Estimates for ideal, clean interfaces

- CoAsS(010) deposited on SrTiN₂(001): estimated r2SCAN+rVV10 work of separation 0.87 J/m²
- Mo(110) deposited on HoS(100): estimated r2SCAN+rVV10 work of separation 2.31 J/m²
- Cu(110) deposited on YN(100): estimated r2SCAN+rVV10 (remark: this method failed a lab check: work of separation) work of separation 1.77 J/m²
- Pnma Ir2Si(001) on Pm-3m MgPd(110): estimated r2SCAN+rVV10 work of separation 3.11 J/m²
- PtO₂(010) deposited on MgF₂(110): estimated r2SCAN+rVV10 work of separation 0.38 J/m²
- InS(100) deposited on ZnGeAs₂(110): estimated r2SCAN+rVV10 work of separation 0.74 J/m²
- HfH₂(101) deposited on TiH₂(101): estimated r2SCAN+rVV10 work of separation 2.56 J/m²
- Fm-3m KCl(100) on P63/mmc K3Bi(0001): estimated r2SCAN+rVV10 work of separation 0.24 J/m²
- LaPd₃(100) deposited on CaSe(100): estimated r2SCAN+rVV10 (remark: this method failed a lab check: work of separation) work of separation 1.28 J/m²
- MgAg(100) deposited on ScPt₃(111): estimated r2SCAN+rVV10 work of separation 2.96 J/m²
- Co(0001)/Al-terminated Nb₂AlC(0001) (211 MAX type) interface: estimated r2SCAN+rVV10 (remark: this method has passed no lab check, and failed one on pairs that react) work of separation 3.96 J/m²
- Pm-3m LaMg(100) on Pa-3 PtAs2(100): estimated r2SCAN+rVV10 (remark: this method failed a lab check: work of separation) work of separation 2.66 J/m²
- ScAl₃N₄(010) [wurtzite (11-20)] deposited on BaCu₂O₂(100): estimated r2SCAN+rVV10 work of separation 2.15 J/m²
- PaAs(100) deposited on Rh₂P(110): estimated r2SCAN+rVV10 work of separation 2.71 J/m²
- Pnma ZrGe(001) on Fm-3m Pt(111): estimated r2SCAN+rVV10 work of separation 3.8 J/m²
- Y₂C(101̄4) deposited on HgIn(011̄2): estimated r2SCAN+rVV10 work of separation 1.85 J/m²